Surrogate-model predictions

[estimated HSE] 4H-SiC, Cl_C-Zn_C pair (remark: shallow levels aren't counted): (+3/+2) triple donor level above the valence band = 0.18 eV
[ML-HSE] HfO2 (space group Pca21), In on Hf's site next to Sr on Hf's site: association energy (energy released on pairing) for Fermi level at the conduction band minimum = -0.25 eV